Predictions of a model fitted to DFT for known or invented materials (not first-principles results).

Ca$_2$OS (space group Cm, monoclinic) was studied in ML-r2SCAN+rVV10, where its maximum phonon gap width Δω$_{max}$ equals 5 1/cm. Within ML-DFT-r2SCAN, NSbSe (space group P2$_1$/c, monoclinic) is found to have a maximum phonon gap width Δω$_{max}$ of 1815 1/cm. Within ML-DFT-r2SCAN, TcN (space group Im$\bar{3}$, cubic) is found to have a maximum phonon gap width Δω$_{max}$ of 99 1/cm. Within ML-r2SCAN+U, K2Mn3Nb2O8(CO3) (space group P63/m) is found to have a maximum phonon gap width Δω$_{max}$ of 374 1/cm. LiCdBO$_3$ (space group P$\bar{1}$, triclinic) was studied in ML-DFT-r2SCAN, where its maximum phonon gap width Δω$_{max}$ equals 212 1/cm. Au$_2$AlGaS$_4$ (space group I$\bar{4}$, tetragonal) was studied in ML-DFT-r2SCAN, where its maximum phonon gap width Δω$_{max}$ equals 57 1/cm. Within ML-DFT-r2SCAN, SrAl$_2$O$_4$ (space group Fd$\bar{3}$m, cubic) is found to have a maximum phonon gap width Δω$_{max}$ of 19 1/cm. Sc$_2$FeO$_4$ (space group C2/m, monoclinic) was studied in ML-DFT-r2SCAN, where its maximum phonon gap width Δω$_{max}$ equals 0 1/cm.